Au2SnSePt2 (space group Cmc21) by ML-r²SCAN+rVV10 -> incompressibility 124 GPa
PdPt3Sb2 (space group C2/m) by ML-r2SCAN -> incompressibility 162 GPa
Pd6Ag2P (space group P-62m) by ML-r2SCAN -> incompressibility 155 GPa
YNiIr$_2$B$_2$ (space group Cmmm, No. 65) by ML-r2SCAN -> incompressibility 237 GPa
Dy$_2$Al$_2$InCuSe$_7$ (space group P-1, No. 2) by ML-r2SCAN -> incompressibility 32.8 GPa
PbHo2S4 (space group Pnma) by ML-r2SCAN -> incompressibility 65 GPa
Ru6NiP4 (space group P-6m2) by ML-r2SCAN -> incompressibility 261 GPa
Sc$_4$Pt$_2$Sn (space group P6$_3$/mmc, No. 194) by ML-r2SCAN -> incompressibility 99 GPa